Crystal  Theory  Remark  ΔE_form [eV per atom]
amorphous titanium hafnium oxynitride (Hf/(Ti+Hf) = 0.16, N/(N+O) = 0.73)  ML-r²SCAN+rVV10  a learned potential made the glass  -2.09
a-Si0.03Te0.32Se0.65  ML-r²SCAN+rVV10  a learned potential made the glass  0.07
amorphous Hf56Al35Zr9 oxide  ML-r²SCAN+rVV10  a learned potential made the glass  -3.56
amorphous silicon boron aluminum oxynitride (B/(Si+B+Al) = 0.19, Al/(Si+B+Al) = 0.16, N/(N+O) = 0.52)  ML-r²SCAN+rVV10  a learned potential made the glass  -1.86
amorphous Ca50Co46Na4 oxide  ML-r²SCAN+rVV10  a learned potential made the glass  -2.33
a-Sn0.48Ge0.19As0.16Sb0.17  ML-r²SCAN+rVV10  a learned potential made the glass  0.11
a-Hf0.31Ni0.28Si0.41  ML-r2SCAN  a learned potential made the glass  -0.60
a-Ga0.18Ge0.24S0.58  ML-r²SCAN+rVV10  a learned potential made the glass  -0.43
a-Ge0.04Sb0.63Se0.33  ML-r²SCAN+rVV10  a learned potential made the glass  -0.03
a-Hf0.2C0.71H0.09 (ρ = 2.317 g/cm³)  ML-r²SCAN+rVV10  a learned potential made the glass  0.04
a-Al0.47Mg0.43P0.1O1.39  ML-r²SCAN+rVV10  a learned potential made the glass  -3.05
a-Co0.68Hf0.32  ML-r2SCAN  a learned potential made the glass  -0.12